Surrogate-model predictions

[ML-estimated r²SCAN+rVV10] hexagonal ThNi2(0001)/cubic GaAs(111)A (remark: this method failed a lab check: work of separation): work of separation = 2.68 J/m²
[ML-estimated r²SCAN+rVV10] cubic Co(100)/tetragonal Pt2Si(101): work of separation = 3.19 J/m²
[ML-estimated r²SCAN+rVV10] hexagonal TaB2(0001)/hexagonal Mg(0001): work of separation = 3.42 J/m²
[ML-estimated r²SCAN+rVV10] tetragonal Mo5Si3(101)/orthorhombic CrB4(001): work of separation = 4.61 J/m²
[ML-estimated r²SCAN+rVV10] rhombohedral NiS(02-21)/hexagonal Hf(0001): work of separation = 4 J/m²
[ML-estimated r²SCAN+rVV10] trigonal IrGe4(0001)/tetragonal MnPd(110): work of separation = 2.66 J/m²
[ML-estimated r²SCAN+rVV10] Ce(001)/Fe2P-structured Pd2Si(0001) (remark: this method has passed no lab check, and failed one on pairs that react): work of separation = 3.25 J/m²
[ML-estimated r²SCAN+rVV10] cubic VRh3(110)/orthorhombic NaMgF3(001) (remark: this method failed a lab check: work of separation): work of separation = 1.29 J/m²
[ML-estimated r²SCAN+rVV10] orthorhombic PtGe2(110)/tetragonal AgGaS2(101) (remark: this method failed a lab check: work of separation): work of separation = 0.9 J/m²
[ML-estimated r²SCAN+rVV10] cubic Ag(110)/cubic Rh2P(111): work of separation = 2.07 J/m²
[ML-estimated r²SCAN+rVV10] I41md NbP(001) on P63/mmc TiSe(10-10): work of separation = 3.03 J/m²
[ML-estimated r²SCAN+rVV10] tetragonal MgF2(110)/trigonal BaZnO2(10-10): work of separation = 1.41 J/m²
[ML-estimated r²SCAN+rVV10] Be(0001) on Y-ended YB2(11−21) (aluminium diboride structure) (remark: this method has passed no lab check, and failed one on pairs that react): work of separation = 1.71 J/m²
[ML-estimated r²SCAN+rVV10] Pm-3m ThTe(110) on Cmm2 V2MoO8(010) (remark: this method failed a lab check: work of separation): work of separation = 4.27 J/m²
[ML-estimated r²SCAN+rVV10] Fm-3m VH2(110) on C2/c Cu6Sn5(100): work of separation = 1.84 J/m²
[ML-estimated r²SCAN+rVV10] orthorhombic HfTe5(010)/hexagonal Hf5Ge3(0001): work of separation = 1.76 J/m²
[ML-estimated r²SCAN+rVV10] Pt(111)/ruthenium diboride-structured OsB2(210) (remark: this method has passed no lab check, and failed one on pairs that react): work of separation = 3.92 J/m²
[ML-estimated r²SCAN+rVV10] rhombohedral LaAlO3(10-14)/cubic HfPdSn(110): work of separation = 1.91 J/m²
[ML-estimated r²SCAN+rVV10] Pm-3m MgPd(111) on P-3m1 TiSe2(0001): work of separation = 1.31 J/m²
[ML-estimated r²SCAN+rVV10] cubic HfIr3(111)/cubic AcH2(111): work of separation = 2.75 J/m²
[ML-estimated r²SCAN+rVV10] cubic Co2MnGe(111)/trigonal MgCl2(0001) (remark: this method failed a lab check: work of separation): work of separation = 0.35 J/m²
[ML-estimated r²SCAN+rVV10] Pd(001)/fluorite-structured SrF2(110) (remark: this method failed a lab check: a work of adhesion's change between two substrates): work of separation = 0.64 J/m²
[ML-estimated r²SCAN+rVV10] hexagonal Co(0001)/orthorhombic Mo2C(010): work of separation = 4.32 J/m²
[ML-estimated r²SCAN+rVV10] TiSi2(010) (Cmcm)/orthorhombic Ir3Si4(100): work of separation = 3.45 J/m²
[ML-estimated r²SCAN+rVV10] Ti(0001)/Ta-terminated TaN(10−11) (tungsten carbide type) (remark: this method has passed no lab check, and failed one on pairs that react): work of separation = 4.6 J/m²
[ML-estimated r²SCAN+rVV10] P63/mmc Ti(10-11) on Pm-3m YPd3(110): work of separation = 4.46 J/m²
[ML-estimated r²SCAN+rVV10] cubic Ir(111)/cubic K2PtCl6(110) (remark: this method failed a lab check: work of separation): work of separation = 0.78 J/m²
[ML-estimated r²SCAN+rVV10] CuZn(110)/rhenium trioxide-structured ReO3(110) (remark: this method has passed no lab check, and failed one on pairs that react): work of separation = 1.09 J/m²
[ML-estimated r²SCAN+rVV10] trigonal Co2AlSi2(0001)/orthorhombic SrY2O4(100) (remark: this method failed a lab check: work of separation): work of separation = 1.09 J/m²
[ML-estimated r²SCAN+rVV10] tetragonal Gd2BiO2(101)/orthorhombic Sr3SiO(100) (remark: this method failed a lab check: work of separation): work of separation = 1.37 J/m²
[ML-estimated r²SCAN+rVV10] monoclinic Nb2Se(001)/hexagonal InGaO3(10-12) (remark: this method failed a lab check: work of separation): work of separation = 1.59 J/m²
[ML-estimated r²SCAN+rVV10] orthorhombic Y3Ge5(001)/hexagonal Zn(0001): work of separation = 1.31 J/m²